| formula | symmetry | system | functional | remark | result |
|---|---|---|---|---|---|
| 1L HfSe2 in contact with ZrTe2 | - | - | ML-r2SCAN+rVV10 | - | rigid work of separation 0.2 J m⁻² |
| triclinic AsPS4 | P-1, triclinic | As-on-S antisite (As_S) | ML-hybrid DFT (HSE06) | further charges may be stable | transition level ε(0/+) measured from the VBM 1.0 eV |
| monoclinic F6Mg5V | C2/m, monoclinic | - | ML-r2SCAN+U | - | shear modulus μ 40 GPa |
| cubic GeSn64 | P-43m, cubic | - | ML-DFT (r2SCAN) | - | compression modulus 43 GPa |
| orthorhombic KO4SrV | Pnma, orthorhombic | - | ML-hybrid DFT (HSE06) | - | electronic part of the relative permittivity (εel) 3.0 |
| monoclinic Ca3Fe4KO24Si8 | C2/c, monoclinic | - | ML-PBEsol+U | - | static k value 9 |
| MnTiO3(10-14) [R-3]/SiB3(010) [Imma] interface | - | - | ML-r2SCAN+rVV10 with HSE06 band edges | - | valence band offset ΔEv (positive if lower in SiB3) -1.3 eV |
| orthorhombic Mg2O7Si2Sr | P21212, orthorhombic | - | ML-DFT (r2SCAN) | - | electronic part of the relative permittivity (εel) 2.6 |
| BaSiF6(11-20) [R-3m]/CaF2(111) [Fm-3m] | - | - | ML-r2SCAN+rVV10 | this method failed a lab check | work of separation W_sep 0.5 J m⁻² |
| CeO2(110) [Fm-3m]/Al4C3(0001) [R-3m] | - | - | ML-r2SCAN+rVV10 | this method failed a lab check | work of separation W_sep 1.4 J m⁻² |
| orthorhombic Gd3LuO9Se3Te2 | Pbcn, orthorhombic | at 300 K | ML-DFT (r2SCAN) | - | lattice thermal conductivity κ_pure of isotopically pure material 2.0 W/m·K |
| tetragonal CuFe3Ni | P4mm, tetragonal | (103) surface plane | ML-RPBE | - | adsorption energy of atomic hydrogen at the GGA-RPBE level -0.5 eV |